ML estimates for materials that may not exist.

Crystal & Symmetry & Case & Functional & Remark & Result \\
\hline
HoWB4 & Pbam, #55 & - & ML-r2SCAN meta-GGA & - & electron band mass 0.48 m_e \\
Mn3Ir5Si & P4/mmm, #123 & (100) facet & ML-r2SCAN meta-GGA & - & surface energy 2.45 J/m2 \\
RbNaIn2Br6 & R3 & - & ML-r²SCAN+rVV10 & - & electron band mass 0.67 m_e \\
Sb0.58As0.42 glass & - & - & ML-r²SCAN+rVV10 & a learned potential made the glass & modulus of elasticity 33.1 GPa \\
Si0.68Al0.14B0.1Mg0.08O1.8 glass & - & - & ML-r²SCAN+rVV10 & a learned potential made the glass & modulus of elasticity 68 GPa \\
Na2LiOsSb2O6 & P63/mmc, #194 & - & ML-r2SCAN meta-GGA & - & estimated bandgap 0.47 eV \\
MgMn2O4 & Cm & at 300 K & ML-r²SCAN+U & - & κL (isotopically pure) 14.3 W m⁻¹ K⁻¹ \\
double-layer CdTl2Se4 & - & - & ML-r²SCAN+rVV10 & this method failed a lab check & interfacial work of separation 0.319 J/m2 \\
hexagonal molybdenum ditelluride (0001) deposited on orthorhombic barium zinc fluoride (010) & - & - & ML-r²SCAN+rVV10 with HSE06 band edges & - & band offset VBM(MoTe2) − VBM(BaZnF4) 4.04 eV \\
C & Fd-3m, #227 & magnesium on a lattice site (MgC) & ML-r2SCAN meta-GGA & further charges may be stable & (+/0) level relative to the valence band maximum 1.23 eV \\
YTa2O5N & Pc, #7 & (101) facet & ML-r2SCAN meta-GGA & - & surface energy 1.48 J/m2 \\
hexagonal Ti3Se4 (11-20) on a rhombohedral Ge4As2Te7 (0001) substrate & - & - & ML-r²SCAN+rVV10 with HSE06 band edges & this method failed a lab check & n-SBH 0.08 eV \\